A Se-on-Cr antisite defect in CrCsSe2 (Pbca) (at the allowed chemical potentials that minimize its formation energy) was studied in ML-r2SCAN+rVV10 with HSE06 band edges (remark: further charges may be stable), where its defect formation energy at mid-gap equals 1.54 eV. H at an interstitial site in PbSiC2 (Pna21) was studied in ML-DD-RSH-CAM (remark: further charges may be stable), where its transition level ε(+1/0) measured from the VBM equals 1.66 eV. AgMg(110) on Ta-terminated TaN(10−12) (tungsten carbide type) was studied in ML-r2SCAN+rVV10 (remark: this method failed a lab check), where its W_sep equals 2.69 J/m². a Ru5Si3(100)/hexagonal MoTe2(0001) stack was studied in ML-r2SCAN+rVV10 (remark: this method failed a lab check), where its W_sep equals 1.51 J/m². Within ML-r²SCAN, Ru2FeZrB (P4/mmm) is found to have a predicted band gap of 0.00 eV. Within ML-r²SCAN, a neutral missing Se atom in InAgTeSe (Pna21) (at the Se-rich extreme) is found to have a formation energy of 2.16 eV. The (010) facet of InCo2Dy2 (Cmmm) was studied in ML-r²SCAN, where its workfunction equals 4.05 eV. Within ML-r²SCAN, Ga2Co4Zr3 (C2/m) is found to have a bulk modulus K of 135 GPa.